Machine-learning estimates, not calculations

Q: What does ML-HSE06 give for a defect pair of B on a lattice site and interstitial Cl (B_Si–Clᵢ) in Si?
A: The binding energy of the complex (energy cost of separating the pair) for neutral defects is 1.84 eV.

Task: estimate the ML-estimated HSE06 result for Ga on La's site next to Sb on Al's site in rhombohedral LaAlO3 [R-3c].
Answer: binding energy of the complex (energy cost of separating the pair) for Fermi level at the conduction band minimum 0.63 eV